According to ML-r²SCAN, double perovskite Sr$_2$YSbO$_6$ has a phonon free energy F$_{ph}$(298 K) of 25 meV per atom. At the ML-r²SCAN level, orthorhombic Co$_2$NiGe$_2$ (No. 51) shows a mean-field critical temperature of 58 K. At the ML-r²SCAN level, Cu2AlO3 (Cc) shows a first (lowest) plasmon energy of 2 eV. According to ML-r²SCAN, La2RuZn16 (R3m) has a bare Drude plasma energy of 2.9 eV.